Estimates from a network trained on simulations for possibly hypothetical materials.

With ML-r2SCAN+rVV10, we obtain for non-crystalline Ga₀.₅₃As₀.₁₇Te₀.₁₅S₀.₁₅ (remark: a learned potential made the glass) an average coordination number of 4.

With ML-r2SCAN+rVV10, we obtain for non-crystalline silicon-nitrogen (93 at.% Si and 7 at.% N, mass density 2.539 g cm⁻³) (remark: a learned potential made the glass; the potential biases the coordination) an average coordination number of 4.

Calculations on non-crystalline silicon-boron (71 at.% Si and 29 at.% B, mass density 2.144 g cm⁻³) with ML-r2SCAN+rVV10 (remark: a learned potential made the glass; the potential biases the coordination) yield an average coordination number of 4.

With ML-r2SCAN+rVV10, we obtain for non-crystalline Sb₀.₅₁Te₀.₂₈Se₀.₂₁ (remark: a learned potential made the glass) an average coordination number of 3.

With ML-DFT (r2SCAN), we obtain for a-Fe₀.₇₃B₀.₁₆P₀.₁₁ (remark: a learned potential made the glass) an average coordination number of 12.

With ML-r2SCAN+rVV10, we obtain for amorphous Sb11Si7Se82 (remark: a learned potential made the glass) an average coordination number of 2.

Calculations on non-crystalline Se₀.₄Hf₀.₂₈Sb₀.₂₂As₀.₁ with ML-r2SCAN+rVV10 (remark: a learned potential made the glass) yield an average coordination number of 5.

With ML-DFT (r2SCAN), we obtain for non-crystalline W₀.₅₅Si₀.₄₅ (remark: a learned potential made the glass) an average coordination number of 12.

Calculations on a-Zr₀.₅₈Co₀.₁₉Ta₀.₁₂W₀.₁₁ with ML-DFT (r2SCAN) (remark: a learned potential made the glass) yield an average coordination number of 12.

With ML-DFT (r2SCAN), we obtain for a-W₀.₆₆Ir₀.₂₈Co₀.₀₆ (remark: a learned potential made the glass) an average coordination number of 12.

Calculations on non-crystalline Mo₀.₄₅B₀.₃₄P₀.₂₁ with ML-DFT (r2SCAN) (remark: a learned potential made the glass) yield an average coordination number of 10.

With ML-DFT (r2SCAN), we obtain for a-Ni₀.₇₇Al₀.₁₃Cu₀.₁ (remark: a learned potential made the glass) an average coordination number of 12.

With ML-r2SCAN+rVV10, we obtain for non-crystalline Se₀.₄₅Ag₀.₃Si₀.₁₄Sb₀.₁₁ (remark: a learned potential made the glass) an average coordination number of 4.

Calculations on non-crystalline SiNH (atomic ratio Si:N:H = 45:29:26, mass density 2.417 g cm⁻³) with ML-r2SCAN+rVV10 (remark: a learned potential made the glass; the potential biases the coordination) yield an average coordination number of 4.

Calculations on amorphous Sb32As27Te41 with ML-r2SCAN+rVV10 (remark: a learned potential made the glass) yield an average coordination number of 3.

Calculations on non-crystalline As₀.₅₈Te₀.₂₅Ge₀.₁₇ with ML-r2SCAN+rVV10 (remark: a learned potential made the glass) yield an average coordination number of 3.